Machine-learning estimates, not calculations

surrogate HSE06 predicts that a Te-for-O substitution next to H at an interstitial site ($\mathrm{Te_{O}}$–$\mathrm{H_{i}}$) in corundum (Al$_2$O$_3$) has a pair binding energy for $\mathrm{Te_{O}}$ (q = +4) + $\mathrm{H_{i}}$ (q = +1) ⇌ ($\mathrm{Te_{O}}$–$\mathrm{H_{i}}$) (q = +5) (energy released on pairing) of -0.9 eV.